Surrogate-model predictions (not calculations).

We ran ML-r2SCAN with HSE06 band edges on lithium incorporated on the strontium sublattice in SrCaSiO5 in C2/c (at the defect's most favorable μ limit) (remark: further charges may be stable) and found that its formation energy with Fermi level in mid gap is 0.07 eV. When iodine incorporated on the tellurium sublattice in Na2BaTe2 (sodium barium telluride) in P-3m1 is calculated with an ML model of the study of a defect (r2SCAN, against HSE06's band edges) (remark: further charges may be stable), the defect's formation energy in mid-gap, under the growth that favours it is -0.51 eV. When zirconium incorporated on the scandium sublattice in Sc2GeTe4 in C2/m is calculated with an ML model of the study of a defect (r2SCAN+rVV10, against HSE06's band edges) (remark: further charges may be stable), the defect's formation energy in mid-gap, under the growth that favours it is 0.42 eV. When interstitial Cl in Y2(CO3)3 in I213 (in the growth that favours it most) is calculated with ML-r2SCAN with HSE06 band edges (remark: further charges may be stable), the formation energy with Fermi level in mid gap is 1.98 eV. When an interstitial boron atom in Ga4SnO8 (gallium tin oxide) in C2/m is calculated with an ML model of the study of a defect (r2SCAN, against HSE06's band edges) (remark: further charges may be stable), the defect's formation energy in mid-gap, under the growth that favours it is -0.08 eV. We ran ML-r2SCAN with HSE06 band edges on germanium incorporated on the nitrogen sublattice in Sr2TaN3 (strontium tantalum nitride) in C2/c (at the defect's most favorable μ limit) (remark: further charges may be stable) and found that its formation energy with Fermi level in mid gap is 2.29 eV. When antisite selenium on the antimony sublattice in ScSbSe3 in P21/m (at the defect's most favorable μ limit) is calculated with ML-r2SCAN+rVV10 with HSE06 band edges (remark: further charges may be stable), the formation energy with Fermi level in mid gap is 0.42 eV. We ran ML-r2SCAN with HSE06 band edges on nitrogen incorporated on the oxygen sublattice in CaGe2O5 in Pbam (at the defect's most favorable μ limit) (remark: further charges may be stable) and found that its formation energy with Fermi level in mid gap is 2.69 eV. We ran ML-r2SCAN with HSE06 band edges on Cl on O's site in SrCaSiO4 in Pna21 (in the growth that favours it most) (remark: further charges may be stable) and found that its formation energy with Fermi level in mid gap is 1.66 eV. When Zn vacancy in LiZn2AlS4 in I-4 (in the growth that favours it most) is calculated with ML-r2SCAN with HSE06 band edges (remark: further charges may be stable), the formation energy with Fermi level in mid gap is 1.18 eV. When Sm on Ag's site in Ag2MgSiTe4 in I-42m (in the growth that favours it most) is calculated with ML-r2SCAN+rVV10 with HSE06 band edges (remark: further charges may be stable), the formation energy with Fermi level in mid gap is 2.72 eV. We ran ML-r2SCAN with HSE06 band edges on gadolinium incorporated on the thallium sublattice in KYTl8Te2S4 in P-1 (at the defect's most favorable μ limit) (remark: further charges may be stable) and found that its formation energy with Fermi level in mid gap is 1.06 eV.